Values estimated by a neural network for materials that may not exist

When the junction between AlxGa1−xAs (x = 0.1875) and In0.25Ga0.75As0.5625Sb0.4375 grown on AlAs0.25P0.75(001) is calculated with ML-HSE06 with spin–orbit coupling (remark: this method failed a lab check), the valence band offset ΔE_v (positive if lower in In0.25Ga0.75As0.5625Sb0.4375) is -0.86 eV. We ran ML-HSE06 with spin–orbit coupling on the junction between In0.0625Al0.5Ga0.4375As and InAs1−xPx (x = 0.5) grown on In0.3125Ga0.6875As(001) (remark: this method failed a lab check) and found that its valence band offset ΔE_v (positive if lower in InAs0.5P0.5) is -0.14 eV. We ran ML-HSE06 with spin–orbit coupling on CdTe/Hg0.125Cd0.875Te on CdTe(001) (remark: this method failed a lab check) and found that its valence band offset ΔE_v (positive if lower in Hg0.125Cd0.875Te) is -0.07 eV. We ran ML-HSE06 with spin–orbit coupling on the junction between Si1−xGex (x = 0.53125) and Sn1−xGex (x = 0.71875) grown on Si0.75Ge0.25(001) (remark: this method failed a lab check) and found that its valence band offset ΔE_v (positive if lower in Sn0.28125Ge0.71875) is -0.74 eV. When the junction between In0.25Al0.6875Ga0.0625P and InxAl1−xP (x = 0.25) grown on In0.375Ga0.625As(001) is calculated with ML-HSE06 with spin–orbit coupling (remark: this method failed a lab check), the valence band offset ΔE_v (positive if lower in In0.25Al0.75P) is 0.03 eV. When the junction between AlxGa1−xP (x = 0.5) and InxGa1−xP (x = 0.1875) grown on GaAs(001) is calculated with ML-HSE06 with spin–orbit coupling (remark: this method failed a lab check), the valence band offset ΔE_v (positive if lower in In0.1875Ga0.8125P) is -0.23 eV. When the junction between In0.6875Ga0.3125As0.6875Sb0.3125 and AlxGa1−xSb (x = 0.5625) grown on GaAs(001) is calculated with ML-HSE06 with spin–orbit coupling (remark: this method failed a lab check), the valence band offset ΔE_v (positive if lower in Al0.5625Ga0.4375Sb) is -0.19 eV. When the junction between Si1−xGex (x = 0.40625) and Si0.125Ge0.84375Sn0.03125 grown on Si0.93Ge0.07(110) is calculated with ML-HSE06 with spin–orbit coupling (remark: this method failed a lab check), the valence band offset ΔE_v (positive if lower in Si0.125Ge0.84375Sn0.03125) is -0.57 eV. We ran ML-HSE06 with spin–orbit coupling on the junction between In0.25Ga0.75As0.8125Sb0.1875 and AlxGa1−xAs (x = 0.3125) grown on In0.125Al0.875As(001) (remark: this method failed a lab check) and found that its valence band offset ΔE_v (positive if lower in Al0.3125Ga0.6875As) is 0.48 eV. We ran ML-HSE06 with spin–orbit coupling on the junction between ZnS1−xSex (x = 0.8125) and In0.1875Al0.25Ga0.5625As0.4375P0.5625 grown on GaAs(001) (remark: this method failed a lab check) and found that its valence band offset ΔE_v (positive if lower in In0.1875Al0.25Ga0.5625As0.4375P0.5625) is -0.63 eV. We ran ML-HSE06 with spin–orbit coupling on the junction between In0.8125Ga0.1875As0.1875P0.8125 and In0.75Al0.25As0.1875P0.8125 grown on InAs(001) (remark: this method failed a lab check) and found that its valence band offset ΔE_v (positive if lower in In0.75Al0.25As0.1875P0.8125) is 0.11 eV. We ran ML-HSE06 with spin–orbit coupling on the junction between InxGa1−xSb (x = 0.0625) and AlxGa1−xSb (x = 0.4375) grown on In0.875Ga0.125P(001) (remark: this method failed a lab check) and found that its valence band offset ΔE_v (positive if lower in Al0.4375Ga0.5625Sb) is 0.23 eV. We ran ML-HSE06 with spin–orbit coupling on the junction between InxGa1−xSb (x = 0.4375) and MgS1−xSex (x = 0.9375) grown on GaSb(110) (remark: this method failed a lab check) and found that its valence band offset ΔE_v (positive if lower in MgS0.0625Se0.9375) is 2.50 eV. We ran ML-HSE06 with spin–orbit coupling on Zn0.5625Cd0.4375Se/Zn0.6875Cd0.1875Mg0.125Se on ZnTe(001) (remark: this method failed a lab check) and found that its valence band offset ΔE_v (positive if lower in Zn0.6875Cd0.1875Mg0.125Se) is 0.03 eV. When the junction between GaSb and AlxGa1−xSb (x = 0.0625) grown on GaAs0.125Sb0.875(110) is calculated with ML-HSE06 with spin–orbit coupling (remark: this method failed a lab check), the valence band offset ΔE_v (positive if lower in Al0.0625Ga0.9375Sb) is 0.03 eV. When In0.6875Ga0.3125As/In0.9375Ga0.0625As0.25P0.75 on InAs0.4375P0.5625(110) is calculated with ML-HSE06 with spin–orbit coupling (remark: this method failed a lab check), the valence band offset ΔE_v (positive if lower in In0.9375Ga0.0625As0.25P0.75) is 0.28 eV. When the junction between GaSb and Al0.25Ga0.75As0.375Sb0.625 grown on InP(001) is calculated with ML-HSE06 with spin–orbit coupling (remark: this method failed a lab check), the valence band offset ΔE_v (positive if lower in Al0.25Ga0.75As0.375Sb0.625) is 0.45 eV. We ran ML-HSE06 with spin–orbit coupling on Ge/In0.0625Al0.6875Ga0.25P on GaAs(110) (remark: this method failed a lab check) and found that its valence band offset ΔE_v (positive if lower in In0.0625Al0.6875Ga0.25P) is 1.38 eV. We ran ML-HSE06 with spin–orbit coupling on the junction between AlAs1−xSbx (x = 0.375) and GaAs1−xSbx (x = 0.125) grown on In0.25Al0.75As(001) (remark: this method failed a lab check) and found that its valence band offset ΔE_v (positive if lower in GaAs0.875Sb0.125) is -0.20 eV. We ran ML-HSE06 with spin–orbit coupling on the junction between ZnxCd1−xSe (x = 0.375) and Si grown on Si0.75Ge0.25(110) (remark: this method failed a lab check) and found that its valence band offset ΔE_v (positive if lower in Si) is -0.35 eV. We ran ML-HSE06 with spin–orbit coupling on the junction between InxAl1−xSb (x = 0.375) and Al0.5625Ga0.4375As0.4375Sb0.5625 grown on GaSb(001) (remark: this method failed a lab check) and found that its valence band offset ΔE_v (positive if lower in Al0.5625Ga0.4375As0.4375Sb0.5625) is 0.21 eV. We ran ML-HSE06 with spin–orbit coupling on Al0.3125Ga0.6875P0.75Sb0.25/In0.6875Al0.3125As0.4375P0.5625 on GaAs(001) (remark: this method failed a lab check) and found that its valence band offset ΔE_v (positive if lower in In0.6875Al0.3125As0.4375P0.5625) is 0.20 eV. When the junction between GaAs1−xPx (x = 0.0625) and Al0.3125Ga0.6875As0.8125P0.1875 grown on InP(001) is calculated with ML-HSE06 with spin–orbit coupling (remark: this method failed a lab check), the valence band offset ΔE_v (positive if lower in Al0.3125Ga0.6875As0.8125P0.1875) is 0.20 eV. When GaP/In0.375Al0.625As0.4375P0.5625 on GaAs(001) is calculated with ML-HSE06 with spin–orbit coupling (remark: this method failed a lab check), the valence band offset ΔE_v (positive if lower in In0.375Al0.625As0.4375P0.5625) is 0.25 eV. When ZnTe/In0.1875Ga0.8125Sb on In0.625Ga0.375P(110) is calculated with ML-HSE06 with spin–orbit coupling (remark: this method failed a lab check), the valence band offset ΔE_v (positive if lower in In0.1875Ga0.8125Sb) is -0.91 eV. We ran ML-HSE06 with spin–orbit coupling on InAs0.75P0.25/Al0.375Ga0.625As0.9375P0.0625 on In0.625Al0.375As(001) (remark: this method failed a lab check) and found that its valence band offset ΔE_v (positive if lower in Al0.375Ga0.625As0.9375P0.0625) is 0.00 eV. We ran ML-HSE06 with spin–orbit coupling on the junction between In0.6875Al0.1875Ga0.125P and Si1−xGex (x = 0.90625) grown on InP(001) (remark: this method failed a lab check) and found that its valence band offset ΔE_v (positive if lower in Si0.09375Ge0.90625) is -1.01 eV. We ran ML-HSE06 with spin–orbit coupling on the junction between In0.0625Al0.0625Ga0.875P and In0.1875Al0.3125Ga0.5As grown on GaAs(001) (remark: this method failed a lab check) and found that its valence band offset ΔE_v (positive if lower in In0.1875Al0.3125Ga0.5As) is -0.24 eV. We ran ML-HSE06 with spin–orbit coupling on Zn0.8125Cd0.1875S/AlP on GaAs(001) (remark: this method failed a lab check) and found that its valence band offset ΔE_v (positive if lower in AlP) is -0.60 eV. We ran ML-HSE06 with spin–orbit coupling on the junction between InP and In0.75Al0.25As0.1875P0.8125 grown on GaAs0.5Sb0.5(001) (remark: this method failed a lab check) and found that its valence band offset ΔE_v (positive if lower in In0.75Al0.25As0.1875P0.8125) is 0.00 eV. When In0.125Ga0.875P/AlAs0.5625P0.4375 on GaP(001) is calculated with ML-HSE06 with spin–orbit coupling (remark: this method failed a lab check), the valence band offset ΔE_v (positive if lower in AlAs0.5625P0.4375) is 0.21 eV. When the junction between Si1−xGex (x = 0.65625) and Si1−xSnx (x = 0.0625) grown on Si0.09375Ge0.90625(001) is calculated with ML-HSE06 with spin–orbit coupling (remark: this method failed a lab check), the valence band offset ΔE_v (positive if lower in Si0.9375Sn0.0625) is 0.25 eV.